Rough figures, taken from calculations and perturbed at random.

Question: For diffusion of interstitial carbon in ordered Hf0.5Zr0.5O2 (Pc, monoclinic, ordered ferroelectric, q = +4), what is the migration barrier (along [1 0 0]) in approximate HSE06? Answer: 0.66 eV.
We consider the lanthanum-vacancy pair (LaHf–VO) in monoclinic HfO2, for which the approximate HSE06 binding energy (positive if they attract) (La_Hf(-1) + v_O(+1) → La_Hf–v_O(0)) is about 1.20 eV.
The predicted hole barrier for the 6H-SiC (0001)–YPt3 interface (remark: this method failed its lab check), using approximate r2SCAN with HSE06 band edges, is about 1.39 eV.
For the fluorine-vacancy pair (FS–VS) in molybdenite (MoS2) (P63/mmc, hexagonal) (remark: F_S–v_S(+1) has its parts in two layers), the lowest energy found relative to the nearest pair (charge +1, 4.44 Å apart) expected from approximate r2SCAN is 0.05 eV.
We consider C on Ga's site next to Li on Ga's site in wurtzite GaN (P63mc) (remark: the host may rearrange around C_Ga–Li_Ga(+2)), for which the approximate r2SCAN binding energy (positive if they attract) (C_Ga(+2) + Li_Ga(0) → C_Ga–Li_Ga(+2)) is about 1.79 eV.
For a TiNBr/SnS van der Waals heterostructure (remark: unreliable, as it has next to no gap), approximate r2SCAN+rVV10 with HSE06 band edges gives the electron barrier from the lower sheet into the upper as -1.88 eV.
For S for Si in the film (site 5, with 8 Ti and 1 Si as neighbours) at a contact of amorphous Ti0.50Si0.50 on Si, sample 3, approximate r2SCAN (Ansatz, on VASP's structure) gives the shift of the electron barrier as 0.14 eV.
The short answer is that the approximate HSE06 + spin-orbit coupling hole barrier from the first layer into the second for the junction between Al0.1875Ga0.8125As0.875P0.125 and GaAs1−xPx (x = 0.4375) (substrate: GaAs(110)) is 0.14 eV.
For a-Nb0.9Ta0.1O2.5/GaN (remark: a learned potential made the glass; this method failed a lab check: barrier for electrons), the approximate r2SCAN with hybrid band edges electron barrier is about 0.78 eV.
When In0.1875Ga0.8125N/Al0.0625Ga0.9375N on ZnO(0001) (remark: this method failed a lab check: barrier for holes) is treated with approximate HSE06 + spin-orbit coupling, the hole barrier from the first layer into the second is 0.3 eV.
For the second configuration of the Rh Σ19(331) GB with interstitial H at site 2 and O substituted at the compressed site, in a 3-fold supercell, the approximate r2SCAN segregation energy per defect is -0.61 eV.
For O in place of As at the interface of In0.25Ga0.75As on GaAs(001) (1.56×10¹⁴ per cm²), approximate HSE06 gives the segregation energy (from the interior of GaAs) as -0.3 eV.
For reference, the approximate r2SCAN binding energy (positive if they attract) (Ag_Zn(-1) + S_O(0) → Ag_Zn–S_O(-1)) for the silver-sulfur pair (AgZn–SO) in wurtzite ZnO (P63mc, hexagonal) is about -0.11 eV.
The approximate r2SCAN with HSE06 band edges functional places the hole barrier for the Ga2AsSb (110)–W interface (remark: this method failed a lab check: a barrier's change between two contacts on one III–V crystal; this method failed a lab check: a barrier's change between two nitrides or other such compounds on Si or Ge) at about -0.4 eV.
Note on diffusion of interstitial oxygen in Nb (Im-3m, cubic, bcc): migration barrier (in all three dimensions) with approximate r2SCAN is about 1.45 eV.
The short answer is that the approximate r2SCAN+rVV10 with HSE06 band edges valence offset (film less substrate) for the TeO2 (110) [P41212]/CaMoO4 (112) [I41/a] heterointerface is about 0.70 eV.
